Estimates, from a fitted model

# ML-estimated high-frequency permittivity; ML-estimated linear thermal expansion coefficient [10⁻⁶/K]; ML-estimated volume per atom [Å³ per atom]; ML-estimated band gap [electronvolts]
CsBaF3 = 2.1 23.9 23.5 9.84
CoSb₂S₅ = 11 16.2 21.6 1.22
Ge₀.₉₃S₀.₈Se₁.₂ = 5.6 13.0 26.9 2.47
CsIn5S8 = 6.0 14.3 24.5 2.23
BeSe0.94S0.06 = 5.5 7.7 16.97 3.90
magnesium germanium phosphide (MgGeP₂) = 8 4.3 21.9 2.08
CoOAs0.0208V0.0192 = 5.4 12.1 9.75 2.71
InLu₄CsS₈ = 5.3 10.9 25.3 2.37